## InAs/InGaAs (In content 81.25%) heterojunction grown on InP(001)
ML-HSE06 with spin–orbit coupling results
remark: this method failed a lab check
electron barrier from the first layer into the second: 0.04 eV

## InAsP (P content 62.5%)/InAlAs (In content 25%) heterojunction grown on GaSb(001)
ML-HSE06 with spin–orbit coupling results
remark: this method failed a lab check
electron barrier from the first layer into the second: 0.64 eV

## Sn/In$_{0.6875}$Al$_{0.3125}$As$_{0.1875}$Sb$_{0.8125}$ heterojunction grown on GaAs(110)
ML-HSE06 with spin–orbit coupling results
remark: this method failed a lab check
electron barrier from the first layer into the second: 0.00 eV

## GaAs0.3125Sb0.6875/InAs on InAs(001)
ML-HSE06 with spin–orbit coupling results
remark: this method failed a lab check
electron barrier from the first layer into the second: -0.55 eV